formula; space group; method; estimated band gap [eV]
TlThVS₅; Pmma, no. 51; ML-r²SCAN; 0.7
CdZn₂Cl₆; Pmmn, no. 59; ML-r2SCAN+rVV10; 4.1
Pd6C; C2/c; ML-r²SCAN; 0.0
Cd₂BeSe₃; P6₃mc, no. 186; ML-r²SCAN; 1.7
CaZn2SiSnAu5; Pnma; ML-r²SCAN; 0.0
Ba₄Pa₂CoH₂SBr₆; Pmm2, no. 25; ML-r2SCAN+rVV10; 0.0
Mo5SiC2; I4/mcm; ML-PBEsol; 0.0
YSnF₇; P2₁/c, no. 14; ML-r²SCAN; 6.3
Cu₅SiGeBi₂Pd₅; I4/mmm, no. 139; ML-r²SCAN; 0.0
Mg₂ZrN₂; P3̄m1, no. 164; ML-r²SCAN; 0.0
Ca3Mn2HfO9; P-3m1; ML-r2SCAN+U; 2.1
Sc₁₇WV₃O₃₆; P3̄, no. 147; ML-r²SCAN; 2.4